At the ML-r2SCAN+rVV10 with HSE06 band edges level, P-3m1 Ge2Sb2Te5 (0001)/P42/mnm SnO2 (100), fit 2 shows a CBO (Ge2Sb2Te5 relative to SnO2) of 0.8 eV.